These calculated values have been blurred a little, so none is exact

{"compound": "ferroelectric orthorhombic HfO2", "system": "Ta–Al complex (Ta(Hf)–Al(Hf))", "method": "approximate HSE06", "Ec − ε(+2/+1) [eV]": 5.9}
{"compound": "monoclinic Ga2O3", "system": "vacancy–Zr complex (V(O)–Zr(Ga))", "method": "approximate HSE06", "Ec − ε(+1/0) [eV]": 0.14}
{"compound": "4H-SiC", "system": "Mg–Cl complex (Mg(Si)–Cl(C))", "method": "approximate HSE06", "Ec − ε(+1/0) [eV]": 1.03}
{"compound": "InGaZnO4", "space_group": "#10", "system": "Li–F complex (Li(Zn)–F(O)), an ordered alloy", "method": "approximate HSE06", "Ec − ε(+1/0) [eV]": 2.45}
{"compound": "ordered Hf0.5Zr0.5O2", "space_group": "#7", "system": "Si–C complex (Si(Hf)–C(O)), an ordered alloy", "method": "approximate HSE06", "remark": "the host may rearrange around C_O–Si_Hf(+6); C_O–Si_Hf(+6) may not be converged", "Ec − ε(+6/+4) [eV]": 3.57}
{"compound": "monoclinic ZrO2", "system": "H–vacancy complex (H(i)–V(O))", "method": "approximate HSE06", "remark": "the atom fills the vacancy", "Ec − ε(0/−1) [eV]": -0.01}
{"compound": "wurtzite AlN", "system": "vacancy–Hf complex (V(N)–Hf(Al))", "method": "approximate HSE06", "Ec − ε(0/−1) [eV]": 1.79}
{"compound": "alpha-quartz SiO2", "space_group": "#154", "system": "S incorporated on the O sublattice (S(O))", "method": "approximate HSE06", "remark": "S_O(+2) may not be converged; the host may rearrange around S_O(+2)", "Ec − ε(+2/+1) [eV]": 7.8}
{"compound": "zinc-blende ZnSe", "system": "vacancy–vacancy complex (V(Zn)–V(Se))", "method": "approximate HSE06", "Ec − ε(0/−2) [eV]": 0.77}
{"compound": "hexagonal GaN", "system": "vacancy–Al complex (V(N)–Al(Ga))", "method": "approximate HSE06", "Ec − ε(+1/0) [eV]": -0.1}
{"compound": "beta-Si3N4", "space_group": "#176", "system": "Ti–Al complex (Ti(Si)–Al(Si))", "method": "approximate HSE06", "Ec − ε(0/−1) [eV]": 5.03}